Surrogate-model predictions

We ran ML-estimated HSE06 on Mo on Ga's site next to Sc on Ga's site in β-Ga2O3 and found that its energy gain upon Mo_Ga(+2) + Sc_Ga(0) → Mo_Ga–Sc_Ga(+2) is 0.02 eV. When Al at a site normally held by C next to Pt substituting for C in C in Fd-3m is calculated with ML-HSE06 (remark: shallow levels aren't counted), the ε(-1/-2) − E_V is 4.49 eV. When Cr_int, q = 0 in germanium is calculated with ML-HSE06, the kinetic barrier to long-range diffusion is 0.57 eV. When B migration by the interstitial mechanism in Si2N2O in Cmc21 (orthorhombic, charge +1) is calculated with ML-HSE06, the migration barrier is 1.62 eV. We ran ML-estimated HSE06 on a nearest-neighbor pair of a cobalt atom at an interstitial site and interstitial chlorine in 4H-SiC and found that its fixed-charge binding energy (q = +1) is 0.81 eV. When one Cu atom in an interstitial position with In on the W sublattice as its nearest neighbour in tungstenite (WS2) in P63/mmc is calculated with ML-estimated HSE06, the complex binding energy, In_W(-2) + Cu_i(+1) → In_W–Cu_i(-1) is 1.07 eV. We ran surrogate HSE06 on a Be atom at an interstitial site beside Cl at an O site in monoclinic ZrO2 in P21/c (remark: shallow levels aren't counted) and found that its thermodynamic +3/+1 level above the valence band is 4.06 eV. We ran ML-predicted HSE06 on interstitial B carrying total charge 0 in Si (diamond-cubic) and found that its diffusion barrier is 0.74 eV. When the 1NN complex of substitutional P on the Ge site with a single F atom replacing Si in zinc-blende SiGe in F-43m (an ordered alloy) is calculated with estimated HSE06, the Fermi-level-dependent binding energy at the valence band's top is 0.18 eV. When a complex of a B atom occupying an Al site and a missing Al atom in theta-Al2O3 in C2/m is calculated with surrogate HSE06, the complex binding energy, B_Al(+1) + v_Al(+1) → B_Al–v_Al(+2) is 0.14 eV. When a single C atom replacing O immediately neighbouring the Zr-on-Ge substitution in quartz-type GeO2 is calculated with ML-estimated HSE06, the binding energy (positive if they attract) (C_O(+2) + Zr_Ge(0) → C_O–Zr_Ge(+2)) is 0.45 eV. We ran estimated HSE06 on the N monovacancy as a nearest neighbour of a single La atom replacing B in bulk hexagonal BN and found that its complex binding energy with E_F at the valence band's top is 2.67 eV. When As on Te's site next to F on Te's site in zinc-blende CdTe is calculated with ML-HSE06, the binding energy (positive if they attract) (Fermi level at mid-gap) is 0.45 eV. When a single La atom replacing B directly beside substitutional P on the B site in zinc-blende BAs is calculated with surrogate HSE06, the binding energy when E_F lies at the valence band's top is 0.09 eV. We ran estimated r2SCAN on vacancy-mediated Ga_Zr (V_Zr partner) in ZrN (rock-salt) and found that its migration enthalpy is 3.69 eV. We ran estimated HSE06 on the first-neighbour pair formed by substitutional K on the Hf site and one Mg atom in place of a host Hf atom in monoclinic HfO2 (remark: shallow levels aren't counted) and found that its ε(-1/-3) referenced to the valence band edge is 1.67 eV. When Hf migration by the interstitial mechanism in YOF in R-3m (rhombohedral, charge +2) is calculated with surrogate r2SCAN, the migration enthalpy is 1.89 eV. We ran estimated HSE06 on the first-neighbour pair formed by the Ge_In substitutional defect and interstitial Mn in bixbyite In2O3 (remark: shallow levels aren't counted) and found that its location of ε(+3/+2) above the valence band edge is 1.62 eV. We ran ML-estimated HSE06 on Sn substituting for Ga next to an extra, interstitial Cr atom in CuAu-I ordered InGaAs2 in P-4m2 (an ordered alloy) and found that its binding energy (positive if they attract) (Sn_Ga(+1) + Cr_i(+1) + 2 e⁻ → Sn_Ga–Cr_i(0)) is -0.18 eV. We ran ML-HSE06 on mobile interstitial Co carrying total charge +1 in zinc-blende GaP and found that its migration barrier is 0.72 eV. When the Si vacancy in the first coordination shell of an interstitial N atom in α-quartz SiO2 is calculated with ML-predicted HSE06, the binding energy of the complex formed via v_Si(0) + N_i(-1) → v_Si–N_i(-1) is 4.91 eV. We ran surrogate HSE06 on the nearest-neighbour pair of the Ga-on-Hf substitution and Cd on the Hf sublattice in HfZrO4 in Pc (an ordered alloy) (remark: shallow levels aren't counted) and found that its transition level above valence band (+1/0) is 0.69 eV. When substitutional F on the As site with the Ba-on-Ga substitution as its nearest neighbour in zinc-blende GaAs is calculated with ML-predicted HSE06 (remark: shallow levels aren't counted), the transition level above valence band (+1/-1) is 0.94 eV. We ran ML-estimated r2SCAN on Cl on O moving with a neighbouring V_O [+1] in TiO2 in P42/mnm (rutile) and found that its rate-limiting migration barrier is 2.47 eV.